Estimated by a model fitted to DFT

According to ML-predicted DFT-HSE06, C incorporated on the La sublattice neighboring P incorporated on the O sublattice (C_La–P_O) in hexagonal lanthanum sesquioxide (space group #164) (remark: shallow levels aren't counted) has a (+4/+6) thermodynamic transition level above the valence band edge of 2.02 eV.
According to ML-DFT-HSE06, As incorporated on the Al sublattice neighboring S incorporated on the O sublattice (As_Al–S_O) in theta-aluminum(III) oxide (space group #12) (remark: shallow levels aren't counted) has a (+2/+4) thermodynamic transition level above the valence band edge of 0.18 eV.
According to surrogate DFT-HSE06, the Cr interstitial neighboring the vanadium interstitial in 4H-carborundum (space group #186) (remark: shallow levels aren't counted) has a (0/+1) thermodynamic transition level above the valence band edge of 2.39 eV.
According to surrogate DFT-HSE06, C incorporated on the Zn sublattice neighboring a Zn interstitial (C_Zn–Zn_i) in ZnO (zinc monoxide) (remark: shallow levels aren't counted) has a (+1/+2) thermodynamic transition level above the valence band edge of 2.19 eV.
At the ML-DFT-HSE06 level, Hf incorporated on the In sublattice neighboring Na incorporated on the In sublattice (Hf_In–Na_In) in bixbyite diindium trioxide (remark: shallow levels aren't counted) shows a (-1/0) thermodynamic transition level above the valence band edge of 0.69 eV.
According to ML-predicted DFT-HSE06, Mo on Si's site next to Mo on Si's site in HfSiO4 (space group I41/amd) (remark: shallow levels aren't counted) has a (+1/+2) thermodynamic transition level above the valence band edge of 3.29 eV.
According to ML-estimated DFT-HSE06, Al on a lattice site neighboring Be on a lattice site (Al_Si–Be_Si) in Si (elemental silicon) (remark: shallow levels aren't counted) has a (-2/-1) thermodynamic transition level above the valence band edge of 0.48 eV.
At the ML-DFT-HSE06 level, Be incorporated on the Ga sublattice neighboring a N interstitial (Be_Ga–N_i) in GaN (gallium mononitride) (remark: shallow levels aren't counted) shows a (0/+1) thermodynamic transition level above the valence band edge of 1.03 eV.
At the ML-predicted DFT-HSE06 level, Be incorporated on the Ga sublattice neighboring the Cr interstitial (Be_Ga–Cr_i) in GaP (gallium monophosphide) (remark: shallow levels aren't counted) shows a (-1/0) thermodynamic transition level above the valence band edge of 1.89 eV.
According to ML-DFT-HSE06, Hf incorporated on the Sc sublattice neighboring Sb incorporated on the Sc sublattice (Hf_Sc–Sb_Sc) in cubic scandium sesquioxide (space group #206) (remark: shallow levels aren't counted) has a (+1/+3) thermodynamic transition level above the valence band edge of 3.17 eV.
According to ML-DFT-HSE06, As incorporated on the N sublattice neighboring C incorporated on the N sublattice (As_N–C_N) in beta-trisilicon tetranitride (remark: shallow levels aren't counted) has a (0/+1) thermodynamic transition level above the valence band edge of 1.95 eV.
At the ML-DFT-HSE06 level, Al incorporated on the Cu sublattice neighboring the Cr interstitial (Al_Cu–Cr_i) in cuprite red copper oxide (remark: shallow levels aren't counted) shows a (+1/+2) thermodynamic transition level above the valence band edge of 0.89 eV.
At the surrogate DFT-HSE06 level, F incorporated on the S sublattice neighboring Se incorporated on the S sublattice (F_S–Se_S) in 2H-moly disulfide (remark: shallow levels aren't counted) shows a (0/+1) thermodynamic transition level above the valence band edge of 0.54 eV.
According to surrogate DFT-HSE06, La incorporated on the Hf sublattice neighboring W incorporated on the Hf sublattice (La_Hf–W_Hf) in polar orthorhombic hafnium(IV) oxide (space group #29) (remark: shallow levels aren't counted) has a (-7/-5) thermodynamic transition level above the valence band edge of 5.92 eV.
At the ML-DFT-HSE06 level, W incorporated on the Zr sublattice neighboring the F interstitial (W_Zr–F_i) in monoclinic zirconium(IV) oxide (space group #14) (remark: shallow levels aren't counted) shows a (+1/+2) thermodynamic transition level above the valence band edge of 0.66 eV.
According to surrogate DFT-HSE06, F incorporated on the O sublattice neighboring Mg incorporated on the Ti sublattice (F_O–Mg_Ti) in rutile (titanium(IV) oxide) (remark: shallow levels aren't counted) has a (-1/+1) thermodynamic transition level above the valence band edge of 0.46 eV.
According to surrogate DFT-HSE06, B incorporated on the Si sublattice neighboring K incorporated on the Si sublattice (B_Si–K_Si) in alpha-quartz silicon(IV) oxide (space group #154) (remark: shallow levels aren't counted) has a (-4/-3) thermodynamic transition level above the valence band edge of 5.19 eV.
According to ML-predicted DFT-HSE06, Fe incorporated on the Zr sublattice neighboring I incorporated on the O sublattice (Fe_Zr–I_O) in HfZrO4 (hafnium zirconate) (space group #7) (ordered alloy structure) (remark: shallow levels aren't counted) has a (+6/+7) thermodynamic transition level above the valence band edge of 0.22 eV.
According to ML-DFT-HSE06, Ca on Ge's site next to interstitial O in zinc-blende SiGe (space group F-43m) (an ordered alloy) (remark: shallow levels aren't counted) has a (-2/-1) thermodynamic transition level above the valence band edge of 0.84 eV.
At the ML-estimated DFT-HSE06 level, Ba on In's site next to a vacancy of In in CuAu-I ordered InGaAs2 (space group P-4m2) (an ordered alloy) (remark: shallow levels aren't counted) shows a (-2/-1) thermodynamic transition level above the valence band edge of 0.49 eV.
According to surrogate DFT-HSE06, Ba incorporated on the Ga sublattice neighboring Cl incorporated on the O sublattice (Ba_Ga–Cl_O) in β-gallium sesquioxide (space group #12) (remark: shallow levels aren't counted) has a (+1/+2) thermodynamic transition level above the valence band edge of 0.72 eV.
According to ML-estimated DFT-HSE06, As incorporated on the N sublattice neighboring a B antisite on the N site (As_N–B_N) in hexagonal boron nitride (remark: shallow levels aren't counted) has a (0/+1) thermodynamic transition level above the valence band edge of 1.73 eV.
According to surrogate DFT-HSE06, Y on Zr's site next to Zn on Si's site in ZrSiO4 (space group I41/amd) (remark: shallow levels aren't counted) has a (-2/-1) thermodynamic transition level above the valence band edge of 1.69 eV.
According to estimated DFT-HSE06, Se incorporated on the S sublattice neighboring the Cl interstitial (Se_S–Cl_i) in zinc-blende ZnS (space group #216) (remark: shallow levels aren't counted) has a (0/+1) thermodynamic transition level above the valence band edge of 1.1 eV.